A fitted model's guesses for real and hypothetical materials.

Task: estimate the ML-r2SCAN+rVV10 result for cubic AlAs (110)/rhombohedral Sb2Te3 (0001).
Answer: interface dipole (ID) 0.40 eV

Task: estimate the ML-r2SCAN+rVV10 result for tetragonal Sn (100)/cubic In2O3 (100).
Answer: interface dipole (ID) -0.47 eV

Task: estimate the ML-r2SCAN+rVV10 result for P2/c ScTaO4(010) on Fd-3m Si(110), fit 2.
Answer: interface dipole (ID) -1.54 eV

Q: What does ML-r2SCAN+rVV10 give for hexagonal Hf (10-10)/rhombohedral Sb2Te3 (0001)?
A: The interface dipole (ID) is -0.45 eV.

Q: What does ML-r2SCAN+rVV10 give for cubic LiCl (100)/rhombohedral ZnSnF6 (01-12)?
A: The interface dipole (ID) is -0.32 eV.

Task: estimate the ML-r2SCAN+rVV10 result for rhombohedral Sb2Te3 (0001)/cubic Ba2MgWO6 (111).
Answer: interface dipole (ID) 0.62 eV

Task: estimate the ML-r2SCAN+rVV10 result for cubic SrTe (100)/rhombohedral Cs2O (0001), coincidence cell 2.
Answer: interface dipole (ID) 0.78 eV

Task: estimate the ML-r2SCAN+rVV10 result for tetragonal CsN3 (100)/orthorhombic Zn2PN3 (100).
Answer: interface dipole (ID) -1.55 eV

Q: What does ML-r2SCAN+rVV10 give for cubic GaSb (100)/cubic CdSe (100)?
A: The interface dipole (ID) is -0.47 eV.

Task: estimate the ML-r2SCAN+rVV10 result for P42/mnm GeO2(100) on Fm-3m SrO(100).
Answer: interface dipole (ID) 1.50 eV

Q: What does ML-r2SCAN+rVV10 give for orthorhombic Ge2ON2 (010)/hexagonal ZnS (0001)A [4H polytype]?
A: The interface dipole (ID) is 0.25 eV.

Task: estimate the ML-r2SCAN+rVV10 result for monoclinic Cu2SnS3 (010)/cubic K3OI (110).
Answer: interface dipole (ID) 3.45 eV

Q: What does ML-r2SCAN+rVV10 give for cubic TiN (100)/cubic ZnTe (110)?
A: The interface dipole (ID) is -1.17 eV.

Task: estimate the ML-r2SCAN+rVV10 result for P-62m CaAgP(10-10) on Pm-3m SrZrO3(110).
Answer: interface dipole (ID) 0.17 eV

Q: What does ML-r2SCAN+rVV10 give for Fm-3m Rh(110) on F-43m BeTe(110)?
A: The interface dipole (ID) is -0.07 eV.

Task: estimate the ML-r2SCAN+rVV10 result for cubic YAg (100)/trigonal SiO2 (01-11).
Answer: interface dipole (ID) -1.50 eV

Q: What does ML-r2SCAN+rVV10 give for orthorhombic ZrSi2 (010)/orthorhombic SrHfO3 (010)?
A: The interface dipole (ID) is 1.09 eV.

Q: What does ML-r2SCAN+rVV10 give for monoclinic ZrSe3 (001)/hexagonal MoS2 (0001)?
A: The interface dipole (ID) is -0.10 eV.

Q: What does ML-r2SCAN+rVV10 give for P4/mmm CuAu(001) on I-42m Ag2ZnSnS4(110)?
A: The interface dipole (ID) is -1.03 eV.

Q: What does ML-r2SCAN+rVV10 give for tetragonal ZnF2 (101)/cubic ZrCoBi (110)?
A: The interface dipole (ID) is 0.87 eV.

Q: What does ML-r2SCAN+rVV10 give for Pm-3m Ti3AlC(100) on R-3c Ba3W2O9(11-23), fit 2?
A: The interface dipole (ID) is 1.13 eV.

Q: What does ML-r2SCAN+rVV10 give for P-3m1 Cs2PtC2(10-10) on P42/ncm AuI(001)?
A: The interface dipole (ID) is -1.63 eV.

Task: estimate the ML-r2SCAN+rVV10 result for Pm-3m PbTiO3(110) on F-43m ZnTe(110).
Answer: interface dipole (ID) -1.02 eV

Task: estimate the ML-r2SCAN+rVV10 result for R-3m Bi2Se3(0001) on C2/c Li3TaO4(010).
Answer: interface dipole (ID) -0.01 eV

Task: estimate the ML-r2SCAN+rVV10 result for I4/mmm Ca4Bi2O(001) on R-3c FeBO3(0001).
Answer: interface dipole (ID) -2.12 eV

Task: estimate the ML-r2SCAN+rVV10 result for cubic NaF (100)/tetragonal BiOF (001).
Answer: interface dipole (ID) -0.42 eV

Task: estimate the ML-r2SCAN+rVV10 result for cubic CaO (100)/hexagonal ZnO (10-10).
Answer: interface dipole (ID) -1.91 eV

Q: What does ML-r2SCAN+rVV10 give for R-3m NaTlO2(10-14) on Pnna GeAsSe(001)?
A: The interface dipole (ID) is -0.06 eV.

Q: What does ML-r2SCAN+rVV10 give for hexagonal ScB2 (10-11)/monoclinic V2O5 (001)?
A: The interface dipole (ID) is -3.42 eV.

Task: estimate the ML-r2SCAN+rVV10 result for tetragonal BaTe2 (112)/SiO2 (110) (I-42d), coincidence cell 2.
Answer: interface dipole (ID) -2.97 eV

Task: estimate the ML-r2SCAN+rVV10 result for orthorhombic NiSb2 (010)/tetragonal CuAlSe2 (110).
Answer: interface dipole (ID) -0.22 eV

Q: What does ML-r2SCAN+rVV10 give for cubic ScNiSb (110)/cubic BaO (100)?
A: The interface dipole (ID) is 2.88 eV.